At the ML-r²SCAN level, Ba2AuNb3Si4 (space group P-4m2) shows a plasma frequency ωp of 2.41 eV.
At the ML-r²SCAN level, FeCo2Pt4 (space group No. 38) shows a plasma frequency ωp of 5.29 eV.
At the ML-r²SCAN level, La2CuGa3 (space group No. 8) shows a plasma frequency ωp of 2.59 eV.
At the ML-r²SCAN level, FeCo2Ga4 (space group P4/mmm) shows a plasma frequency ωp of 3.16 eV.
At the ML-r²SCAN level, Hf5MoRu4 (space group P4/mmm) shows a plasma frequency ωp of 4.45 eV.
At the ML-r²SCAN level, Ti3Ni4Zn2 (space group No. 164) shows a plasma frequency ωp of 2.48 eV.
At the ML-r²SCAN level, V5W4Pd (space group No. 123) shows a plasma frequency ωp of 4.41 eV.
At the ML-r2SCAN+rVV10 level, Sr6PdBi2 (space group No. 189) shows a plasma frequency ωp of 1.23 eV.
According to ML-r²SCAN, TiZrSr (space group No. 129) has a plasma frequency ωp of 2.49 eV.
According to ML-r²SCAN, Hf3Zr2Rh3 (space group Immm) has a plasma frequency ωp of 4.14 eV.
According to ML-r²SCAN, ScCuAl (space group No. 189) has a plasma frequency ωp of 3.94 eV.
At the ML model of the bands' velocities (r2SCAN, with PBEsol's spin-orbit correction) level, AlCr3Te6 (space group No. 163) shows an intraband plasma energy at the r2SCAN level of 1.15 eV.
According to ML-r²SCAN, Hf5TaRu4 (space group No. 123) has a plasma frequency ωp of 3.94 eV.
At the ML-r²SCAN level, LaMgGe2 (space group No. 123) shows a plasma frequency ωp of 5.73 eV.
According to ML-r²SCAN, La4Y2Zn3Cu20Ni4 (space group P3m1) has a plasma frequency ωp of 2.92 eV.
According to ML-r2SCAN, from the Fermi surface, ScTe3 (space group Cmcm) has a ⟨ħω_p⟩ of 5.91 eV.
According to ML-r²SCAN, ordered Ga1.5In0.5Cu (space group No. 123) has a plasma frequency ωp of 8.44 eV.
At the ML-r²SCAN level, Ca2SrPd2 (space group No. 127) shows a plasma frequency ωp of 2.35 eV.
According to ML-r²SCAN, HfTi2S3 (space group No. 38) has a plasma frequency ωp of 1.19 eV.
At the ML-r²SCAN level, Zr8V6Ga3Mo3Rh (space group No. 123) shows a plasma frequency ωp of 2.37 eV.
According to ML-r2SCAN+rVV10, Ti2Ni3As4 (space group P63mc) has a plasma frequency ωp of 2.26 eV.
According to ML-r²SCAN, AlRu5Ga6 (space group No. 71) has a plasma frequency ωp of 3.86 eV.
According to ML-r²SCAN, ordered SrAu2In1.5Al0.5 (space group No. 115) has a plasma frequency ωp of 5.01 eV.
At the ML-r²SCAN level, LaYAgSn (space group No. 216) shows a plasma frequency ωp of 3.20 eV.